1L-α-In<sub>2</sub>Se<sub>3</sub> (tetrahedral In down)/Ru(0001) interface | ML-r2SCAN+rVV10 with HSE06 band edges (remark: this method failed a lab check) | electron barrier: 0.15 eV
1L-MoSSe (S side down)/Ta<sub>2</sub>Se interface | ML-r2SCAN+rVV10 with HSE06 band edges (remark: this method failed a lab check) | electron barrier: 0.12 eV
monolayer GeS on IrTe2 | ML-r2SCAN+rVV10 with HSE06 band edges (remark: this method failed a lab check) | electron barrier: 1.69 eV
monolayer MoTe2 on IrTe2 | ML-r2SCAN+rVV10 with HSE06 band edges (remark: this method failed a lab check) | electron barrier: 0.87 eV
1L-MoSSe (Se side down)/VTe<sub>2</sub> interface | ML-r2SCAN+rVV10 with HSE06 band edges (remark: this method failed a lab check) | electron barrier: 1.19 eV
1L-MoTe<sub>2</sub>/NiSi<sub>2</sub>(110) interface | ML-r2SCAN+rVV10 with HSE06 band edges (remark: this method failed a lab check) | electron barrier: 0.81 eV
monolayer WSSe (S side down) on Au(110) | ML-r2SCAN+rVV10 with HSE06 band edges (remark: this method failed a lab check) | electron barrier: 0.48 eV
1L-PbI<sub>2</sub>/Zr(0001) interface | ML-r2SCAN+rVV10 with HSE06 band edges (remark: this method failed a lab check) | electron barrier: 1.22 eV
1L-BiOBr/NbN(100) interface | ML-r2SCAN+rVV10 with HSE06 band edges (remark: this method failed a lab check) | electron barrier: -0.77 eV
monolayer HfS2 on Ni(100) | ML-r2SCAN+rVV10 with HSE06 band edges (remark: this method failed a lab check) | electron barrier: 0.43 eV
monolayer WSi2N4 on Pd(100) | ML-r2SCAN+rVV10 with HSE06 band edges (remark: this method failed a lab check) | electron barrier: 1.08 eV
1L-MoS<sub>2</sub>/V(110) interface | ML-r2SCAN+rVV10 with HSE06 band edges (remark: this method failed a lab check) | electron barrier: 0.90 eV
1L-GeS/Pt(111) interface | ML-r2SCAN+rVV10 with HSE06 band edges (remark: this method failed a lab check) | electron barrier: 1.17 eV
1L-ZrNCl/Ni(111) interface | ML-r2SCAN+rVV10 with HSE06 band edges (remark: this method failed a lab check) | electron barrier: 0.17 eV
monolayer PtTe2 on Pb(110) | ML-r2SCAN+rVV10 with HSE06 band edges (remark: this method failed a lab check) | electron barrier: 0.63 eV
1L-WSe<sub>2</sub>/Ti<sub>2</sub>CCl<sub>2</sub> interface | ML-r2SCAN+rVV10 with HSE06 band edges (remark: this method failed a lab check) | electron barrier: 1.25 eV
1L-ZrSe<sub>2</sub>/Rh(111) interface | ML-r2SCAN+rVV10 with HSE06 band edges (remark: this method failed a lab check) | electron barrier: 0.41 eV
monolayer MoTe2 on Al(110) | ML-r2SCAN+rVV10 with HSE06 band edges (remark: this method failed a lab check) | electron barrier: 0.45 eV
1L-WSSe (S side down)/Cu<sub>3</sub>Au(111) interface | ML-r2SCAN+rVV10 with HSE06 band edges (remark: this method failed a lab check) | electron barrier: 0.47 eV
1L-arsenene/IrO<sub>2</sub>(110) interface | ML-r2SCAN+rVV10 with HSE06 band edges (remark: this method failed a lab check) | electron barrier: 0.66 eV
1L-MoSe<sub>2</sub>/RuO<sub>2</sub>(110) interface | ML-r2SCAN+rVV10 with HSE06 band edges (remark: this method failed a lab check) | electron barrier: 1.40 eV
1L-TiS<sub>3</sub>/ZrTe<sub>2</sub> interface | ML-r2SCAN+rVV10 with HSE06 band edges (remark: this method failed a lab check) | electron barrier: 0.42 eV
1L-PdSe<sub>2</sub>/TiS<sub>2</sub> interface | ML-r2SCAN+rVV10 with HSE06 band edges (remark: this method failed a lab check) | electron barrier: 1.77 eV
1L-PtS<sub>2</sub>/Au(110) interface | ML-r2SCAN+rVV10 with HSE06 band edges (remark: this method failed a lab check) | electron barrier: 0.84 eV